1. ML BiOCl on a RhTe$_2$ electrode: ML-r²SCAN+rVV10 with HSE06 band edges (remark: this method failed a lab check) electron barrier 0.44 eV
2. ML MoSe$_2$ on an Ag(100) electrode: ML-r²SCAN+rVV10 with HSE06 band edges (remark: this method failed a lab check) electron barrier 0.53 eV